Estimates for ideal, clean interfaces

We ran surrogate r²SCAN+rVV10 on Os (101̄0) [P6₃/mmc] with a Pt₂Ge₃ (100) [Pnma] overlayer and found that its work of separation W_sep is 3.8 J m-2.
We ran surrogate r²SCAN+rVV10 on the WO₃ (1̄01) (monoclinic tungsten trioxide structure)/NiAl (110) interface (remark: this method failed a lab check: a work of adhesion's change between two substrates) and found that its work of separation W_sep is 1 J m-2.
We ran surrogate r²SCAN+rVV10 on TaTe₂ (201̄) [C2/m] with a HoRh (110) [Pm3̄m] overlayer and found that its work of separation W_sep is 1.5 J m-2.
When Fe₃O₄ (100) [Fd3̄m] with a ScGe₂ (010) [Cmcm] overlayer is calculated with surrogate r²SCAN+rVV10, the work of separation W_sep is 2.3 J m-2.